Estimates, from a fitted model

Columns: ML-estimated formation enthalpy [eV atom⁻¹]; ML-estimated elastic modulus [GPa]; ML-estimated linear thermal expansion coefficient [10⁻⁶/K]; ML-estimated average atomic volume [Å³/atom]
SrCd2MoO6 | -2.1 120 11.5 13.51
Ti3Al0.92Ga0.08 | -0.27 151 10.2 16.79
TeSn2 | -0.17 48.1 16.8 30.9
Fe7Br2F12 | -2.2 75 13.1 13.72
LiPrF4 | -4.0 88 14.7 12.65
TiGe | -0.68 196 11.1 16.14
rubidium orthophosphate | -2.5 37.0 26.5 18.55
Cs2Br3Cl | -1.5 11.5 44.7 40.6
Sm2Rh | -0.59 42.2 13.7 25.6
SiPd3 | -0.62 168 12.9 13.99
BiI4Li3Te | -0.9 23.0 30.6 32.1
LiNdF4 | -4.0 88 13.9 12.46
tantalum dihydride | -0.16 176 9.7 7.77
ICl5 | -0.32 13.5 41.0 29.9
V10Sn2O29 | -2.3 65 7.4 14.62
GdCoO0.742N2.226 | -1.1 164 10.9 12.26
TlBi | -0.06 26.9 24.7 30.4
ZrRh13 | -0.16 345 8.4 14.23
Cs2CuCl2.85Br1.15 | -1.6 16.1 29.2 32.8
Zn3Sn2Br14 | -1.0 18.8 26.2 32.1
VCuF6 | -2.6 47.4 24.5 12.64
Ca7EuO12 | -2.8 120 11.7 13.71
Er5Si3 | -0.8 137 11.2 23.2
PtSe (P42/mmc) | -0.32 72 6.3 20.7